Predictions of a model fitted to DFT.

CuMnO3 in R-3c / ML-r2SCAN+U / Im ε_inter at ħω = 3 eV 6.79
Ti2CuGa2 in P4/mbm / ML-r2SCAN meta-GGA / Im ε_inter at ħω = 3 eV 12.0
Hf3Pd2Si3 in Cmcm / ML-r2SCAN meta-GGA / Im ε_inter at ħω = 3 eV 13.7
MgNi4Sn in Pbam / ML-r2SCAN meta-GGA / Im ε_inter at ħω = 3 eV 9.1